Surrogate-model predictions for known or invented materials.

orthorhombic Ni<sub>7</sub>CuLiSb<sub>7</sub>O<sub>16</sub> [C222<sub>1</sub>]
functional: ML-HSE06, on the structure from r²SCAN+U
high-frequency dielectric constant: 6.20

cubic Sn<sub>4</sub>Pd<sub>3</sub>CaO<sub>12</sub> [Im-3]
functional: ML-r2SCAN
CBM effective mass: 2.28 m₀

triclinic Mo<sub>3</sub>FeCrLa<sub>3</sub>Ba<sub>2</sub>O<sub>14</sub> [P-1]
functional: ML-r²SCAN+U and HSE06
static dielectric constant: 24.9

orthorhombic MgZr<sub>3</sub>Ag<sub>2</sub>As<sub>3</sub>Pt<sub>3</sub> [Imm2]
functional: ML-r2SCAN
shear modulus μ: 45.0 GPa

InRu/a-HfO<sub>2</sub>
functional: ML-r2SCAN
remark: a learned potential made the glass; this method failed a lab check
effective work function: 3.93 eV

Rb2Mg2Ge2O7 [P-31m], (10-10) surface
functional: ML-r2SCAN
ionization energy: 4.32 eV

rhombohedral ordered Mg<sub>0.5</sub>Cd<sub>0.5</sub>Te<sub>0.5</sub>S<sub>0.5</sub> [R3m], Cd-site Nd (Nd<sub>Cd</sub>), in the growth that favours it most
functional: ML-r²SCAN+rVV10 with HSE06 band edges
remark: further charges may be stable
formation energy with the Fermi level at midgap: 1.50 eV

In0.125Ga0.875P0.75Sb0.25/AlAs on Ge(110)
functional: ML-HSE06 with spin–orbit coupling
remark: this method failed a lab check
valence band step from AlAs to In<sub>0.125</sub>Ga<sub>0.875</sub>P<sub>0.75</sub>Sb<sub>0.25</sub>: 0.65 eV

cubic Zn<sub>23</sub>Ac<sub>6</sub>P [Fm-3m], neutral Ac monovacancy (V<sub>Ac</sub>), Ac-rich
functional: ML-r2SCAN
ΔE<sub>f</sub>: 3.02 eV

orthorhombic Pb<sub>2</sub>Pt<sub>3</sub>S<sub>2</sub> [Pmmn]
functional: ML-r²SCAN+rVV10
predicted band gap E<sub>g</sub>: 0.00 eV

trigonal PtPdAlScO<sub>5</sub> [P-3m1]
functional: ML-r²SCAN+rVV10
predicted band gap E<sub>g</sub>: 0.00 eV

tetragonal Ca<sub>2</sub>YMg<sub>2</sub>Si<sub>2</sub>O<sub>12</sub>As [I4<sub>1</sub>/acd]
functional: ML-r2SCAN
bulk modulus K: 138 GPa

GaCr/a-ZrO<sub>2</sub>
functional: ML-r2SCAN
remark: a learned potential made the glass; this method failed a lab check
effective work function: 3.99 eV

orthorhombic perovskite YScO<sub>3</sub>(001)/tetragonal Sr<sub>4</sub>As<sub>2</sub>O(001) interface
functional: ML-r²SCAN+rVV10
remark: this method failed a lab check
work per unit area to separate the interface into two free surfaces: 0.97 J/m2

amorphous Si68Ba32 oxynitride with 51% N
functional: ML-r²SCAN with HSE06's shift
remark: a learned potential made the glass; this method failed a lab check
predicted optical band gap (Tauc): 4.31 eV

rhombohedral H<sub>4</sub>C<sub>5</sub>N<sub>4</sub> [R3]
functional: ML-r²SCAN+rVV10
bulk modulus K: 12.0 GPa